Approximate values from a learned model for real and hypothetical materials (not calculations).

an ML model of the study of adsorption in HSE06+D4 (starting from r2SCAN's structures) run on tetragonal Co4Al3 (I4/mmm), (001) slab finished: ΔE_F* (HSE06+D4) = -1.4 eV
ML-r2SCAN meta-GGA run on tetragonal Ti12CoZn3 (P4/mmm), (112) slab finished: NH3 adsorption energy using the regularized-restored SCAN (r²SCAN) functional = -1.4 eV
an ML model of the study of adsorption in HSE06+D4 (starting from r2SCAN's structures) run on TiCoSc (Pnma), (210) surface finished: ΔE_H* (HSE06+D4) = -1.2 eV
ML-RPBE run on tetragonal MgSnP2 (I-42d), (102) slab finished: adsorption energy of atomic hydrogen at the GGA-RPBE level = -0.4 eV
an ML model of the study of adsorption in HSE06+D4 (starting from r2SCAN's structures) run on orthorhombic Mg7Sn3O2 (Cmmm), (110) slab finished: ΔE_O* (HSE06+D4) = -1.4 eV
ML-RPBE run on cubic ScPtSn (F-43m), (111) slab finished: RPBE-calculated adsorption energy E_ads for CH3 = 0.5 eV
ML-RPBE run on Pd5Cu2Ag5 (C2/m), (131) surface finished: adsorption energy of atomic hydrogen at the GGA-RPBE level = -0.3 eV
ML-RPBE run on tetragonal Fe2Pd2Nb (P4/mbm), (201) slab finished: RPBE-calculated adsorption energy E_ads for OOH = 2.4 eV
an ML model of the study of adsorption in HSE06 (starting from r2SCAN's structures) run on cubic TiSn2 (Fm-3m), (111) slab finished: HSE06 adsorption energy of CO = -1.3 eV
an ML model of the study of adsorption in HSE06 (starting from r2SCAN's structures) run on DyFe4In (F-43m), (111) surface finished: nitrogen adsorption energy calculated with the HSE06 hybrid functional = -1.5 eV
an ML model of the study of adsorption in HSE06+D4 (starting from r2SCAN's structures) run on tetragonal K2BaO (P4/nmm), (101) slab finished: ΔE_H* (HSE06+D4) = -0.4 eV
an ML model of the study of adsorption in HSE06 (starting from r2SCAN's structures) run on Sc3Os2In (P-3m1), (0001) surface finished: hydrogen adsorption energy calculated with the HSE06 hybrid functional = -1.0 eV